Crystal, Symmetry, Theory, Result
tricesium antimonide, No. 194, ML-r2SCAN and r2SCAN+rVV10, low-frequency dielectric constant 12.4
Ge₃Te₂S, No. 2, ML-r2SCAN+rVV10, hole effective mass 0.246 m0